Estimated by a model fitted to DFT

estimated r2SCAN+rVV10 run on YPt2(110) covered by Ta4AlC3(0001) finished: work of separation W_sep = 4.3 J/m2
estimated r2SCAN+rVV10 run on P4/mbm Nb3B2(111) on I41/amd ThCl4(101) (remark: this method failed a lab check: work of separation) finished: work of separation W_sep = 1.5 J/m2
estimated r2SCAN+rVV10 run on Pd13Te3(111) covered by FeNi3(111) finished: work of separation W_sep = 3.2 J/m2
estimated r2SCAN+rVV10 run on ScRh3(100) covered by VIr3(111) finished: work of separation W_sep = 4.9 J/m2
estimated r2SCAN+rVV10 run on Mo3Si(110) covered by HfTe2(0001) finished: work of separation W_sep = 1.8 J/m2
estimated r2SCAN+rVV10 run on BaSi2O5(100) covered by AlP(111)A finished: work of separation W_sep = 0.6 J/m2
estimated r2SCAN+rVV10 run on Cu3Au(110) covered by YRh2(110) finished: work of separation W_sep = 3.9 J/m2
estimated r2SCAN+rVV10 run on Cu2O(110) covered by Th3P4(110) finished: work of separation W_sep = 2.7 J/m2